Estimates, from a fitted model

For each compound: ML-estimated lattice constant a [ångströms]; ML-estimated formation enthalpy [eV/atom]
PdAg<sub>2</sub>F<sub>6</sub> (Fm-3m) = 6.63, -1.32
CoEu<sub>2</sub>Si<sub>2</sub>O<sub>7</sub> (P-42<sub>1</sub>m) = 8.06, -3.06
La2Mn3Au9As7 (P-6) = 9.45, -0.43
Ca2Zn2GaP3 (P63/mmc) = 4.095, -0.84
Lu<sub>0.14</sub>Y<sub>0.86</sub>VO<sub>4</sub> (I4<sub>1</sub>/amd) = 7.21, -3.20
AlBr2Sn5 (I4/mmm) = 7.01, -0.39
Cs2LiScF6 (R-3m, #166) = 6.38, -3.61
Ba2InNiO6 (P-3m1) = 6.50, -2.08
Ti<sub>0.971</sub>V<sub>0.029</sub>C (Fm-3m) = 4.624, -0.96
Mn<sub>6</sub>AuO<sub>4</sub> (P-6m2) = 3.991, -1.42
RbCrS2 (R-3m) = 3.661, -1.16
FeLiGe (P4/nmm) = 3.916, -0.24
Ba<sub>0.8</sub>Sr<sub>0.2</sub> (Im-3m) = 6.002, -0.03
BaBi12Os4 (Im-3) = 9.85, -0.01
Sr3Nb6Si4O23 (P-62m) = 9.29, -3.04
PbGeSO<sub>6</sub> (P312) = 5.298, -1.58
AgGdF<sub>4</sub> (P-6) = 6.046, -3.27
PrIN (P4/nmm) = 4.598, -1.56
KLiS<sub>2</sub>Pt (I4/mmm) = 4.562, -1.04
Sc0.83Lu0.17AuSn (F-43m) = 6.57, -0.84
Pr<sub>4</sub>Si<sub>3</sub> (I-43d) = 8.76, -0.76
Sr<sub>3</sub>Tb<sub>0.2</sub>Nd<sub>0.8</sub>RhO<sub>6</sub> (R-3c) = 9.90, -2.83
Er2Si17 (R-3m) = 8.57, -0.14
AlMg<sub>3</sub>N (Pm-3m) = 4.313, -0.47